# Approximate values from a learned model for real and hypothetical materials (not simulated directly)

formula	theory	result
CdBr2(0001) [4H polytype] deposited on CoF2(100), fit 2	ML-r2SCAN+rVV10 with HSE06 band edges	band offset VBM(CdBr2) − VBM(CoF2) 0.19 eV
AlGaN2(110) [wurtzite (10-10)] deposited on RbCaF3(110)	ML-r2SCAN+rVV10 with HSE06 band edges	band offset VBM(AlGaN2) − VBM(RbCaF3) 3.88 eV
Sr2TiO4(110) deposited on TeO2(101)	ML-r2SCAN+rVV10 with HSE06 band edges	band offset VBM(Sr2TiO4) − VBM(TeO2) 0.12 eV
CsICl2(01-12) deposited on cubic ZrO2(110)	ML-r2SCAN+rVV10 with HSE06 band edges	band offset VBM(CsICl2) − VBM(ZrO2) -0.11 eV